Estimates for ideal, clean interfaces

Task: estimate the surrogate r2SCAN+rVV10 result for Cmcm Hf3AlN(001) on P63/mmc NiSb(10-11).
Answer: work of separation 3.18 J/m²

Q: What does surrogate r2SCAN+rVV10 give for Fm-3m TaN(100) on P4132 Nb3Al2C(100)?
A: The work of separation is 3.92 J/m².

Q: What does surrogate r2SCAN+rVV10 give for cubic ZrC(100) on orthorhombic Ca3VN3(001) (remark: this method failed a lab check: work of separation)?
A: The work of separation is 2.38 J/m².

Q: What does surrogate r2SCAN+rVV10 give for tetragonal CsAuCl3(112) on vacancy-ordered double perovskite Cs2ZrCl6(110)?
A: The work of separation is 0.18 J/m².